# Output of a DFT surrogate for known or invented materials (not first-principles results)

ML-RPBE run on cubic Pr₃Pd₂₀As₆ (111) (No. 216) finished: RPBE adsorption energy of H = -0.35 eV
ML-r²SCAN run on monoclinic Mg₃In₂Sn₄ (No. 12), single Sn ↔ In site swap, charge: 0 finished: defect formation energy E_form of a closely spaced antisite pair = 0.05 eV